Machine-learning estimates, not calculations

{"formula": "monoclinic HfO2", "sg": "P21/c", "case": "interstitial Cu next to interstitial Li", "xc": "estimated HSE06", "pairing energy for neutral pair from neutral constituents (positive if bound) [eV]": 1.39}
{"formula": "4H-SiC", "sg": "P63mc", "case": "Ba on Si's site next to Mg on Si's site", "xc": "surrogate HSE06", "pairing energy for (Ba_Si-Mg_Si)⁻¹ formed from Ba_Si⁰ + Mg_Si⁻¹ (positive if bound) [eV]": 1}